Estimates, from a fitted model

For each compound: ML-estimated Debye characteristic temperature [kelvins]; ML-estimated bulk modulus B [GPa]; ML-estimated mean atomic volume [Å³]
Ta0.78Ru1.22 = 330 262 15.23
Ag8C8Cu3Na2O16 = 248 43.8 13.54
AlIrSn = 272 155 18.60
TaMnRu (Ima2) = 332 234 14.70
Ba0.3Sr0.7Pb3 = 132 36.0 31.7
CeLaV3 = 180 62 21.6
TbBNi3 = 367 149 12.45
Ga4P5Sm5 = 312 80 22.0